Surrogate-model predictions

1. Fm-3m Ir(100) on P42/mnm Ti2N(210): surrogate r²SCAN+rVV10 ideal work of separation 5.66 J/m²
2. MoN(11-20) on CaPtF6(01-12): surrogate r²SCAN+rVV10 (remark: this method failed a lab check: work of separation) ideal work of separation 2.35 J/m²
3. BaWO4(112) on BiOCl(001): surrogate r²SCAN+rVV10 ideal work of separation 0.44 J/m²
4. Fm-3m LaS(100) on Pnnm OsAs2(101): surrogate r²SCAN+rVV10 (remark: this method failed a lab check: work of separation) ideal work of separation 1.86 J/m²
5. TmAu(110) on AgGaSe2(110): surrogate r²SCAN+rVV10 (remark: this method failed a lab check: work of separation) ideal work of separation 1.65 J/m²
6. WTe2(001) on Li2S(111): surrogate r²SCAN+rVV10 (remark: this method failed a lab check: work of separation) ideal work of separation 0.28 J/m²
7. Ti3AlC(100) on LaMg2(100): surrogate r²SCAN+rVV10 ideal work of separation 1.99 J/m²
8. YAg(110) on cubic CdS(110): surrogate r²SCAN+rVV10 (remark: this method failed a lab check: work of separation) ideal work of separation 1.89 J/m²
9. MnSb(10-10) on RbO(013): surrogate r²SCAN+rVV10 (remark: this method failed a lab check: work of separation) ideal work of separation 0.35 J/m²
10. orthorhombic BaTiO3(100) on cubic GeTe(100): surrogate r²SCAN+rVV10 ideal work of separation 0.91 J/m²
11. P63/mcm Sc5Ge3(10-10) on Cmcm ZrGe2(010): surrogate r²SCAN+rVV10 ideal work of separation 3.15 J/m²
12. R-3m Sr2NBr(0001) on Fddd Sc2Se3(001): surrogate r²SCAN+rVV10 ideal work of separation 0.42 J/m²
13. Pm-3m ErMg(110) on P63/mmc Ti3Al(10-10): surrogate r²SCAN+rVV10 ideal work of separation 2.75 J/m²
14. Pt2Si(112) on LaGaO3(100): surrogate r²SCAN+rVV10 (remark: this method failed a lab check: work of separation) ideal work of separation 1.56 J/m²
15. MgAg(100) on InGaO3(10-12): surrogate r²SCAN+rVV10 (remark: this method failed a lab check: work of separation) ideal work of separation 2.64 J/m²
16. SmRh(110) on CrO2(101): surrogate r²SCAN+rVV10 ideal work of separation 3.45 J/m²